Neural-network predictions for known or invented materials.

With ML-r2SCAN+rVV10 with HSE06 band edges, we obtain for Al(001) on TiO2-ended SrTiO3(001) (cubic perovskite structure) an n-type SBH of 0.05 eV.
With ML-r2SCAN+rVV10 with HSE06 band edges, we obtain for CoAl (110)/LiCl (110) an n-type SBH of 3.71 eV.
With ML-r2SCAN+rVV10 with HSE06 band edges, we obtain for Ag (111)/ZnWO4 (010) an n-type SBH of 0.68 eV.
Calculations on NiAl (110)/corundum-type Ga2O3 (0001) with ML-r2SCAN+rVV10 with HSE06 band edges yield an n-type SBH of 0.93 eV.